Learned estimates of DFT results for materials that may not exist (not calculations)

compound & symmetry & method & electron work function [eV] \\
\hline
(100) Al1 Ge1 Ru2 surface & Fm-3m, cubic & ML-r2SCAN+rVV10 & 4.42 \\